These calculated values have been blurred a little, so none is exact

Compound; Space group; System; Functional; Remark; Result
InP; F-43m; diffusing Sn interstitials in the 0 charge state, zinc-blende; approximate r2SCAN; -; migration barrier (in all three dimensions) 0.4 eV
GaAs; F-43m; Al on Ga moving with a neighbouring V_Ga [-3], zinc-blende; approximate r2SCAN; -; kinetic barrier to long-range diffusion (in all three dimensions) 2.15 eV
bixbyite Y2O3; -; S atom at an interstitial site in charge state -2; approximate r2SCAN; In r2SCAN a form with the displaced host atom further from the guest, or the host further rearranged, lies up to 1.1 eV below the lowest compact form; migration barrier (in all three dimensions) 1.52 eV
Pt; Fm-3m; Co substituting Pt and migrating via a Pt vacancy, fcc; approximate r2SCAN; "In r2SCAN the guest polarises the host, so that the supercell has 24 Bohr magnetons at the lowest form, and 20 at the saddle; The program warned of saddle_point at the lowest form or on the highest hop, so an electronic state may not be the lowest"; migration barrier (in all three dimensions) 1.5 eV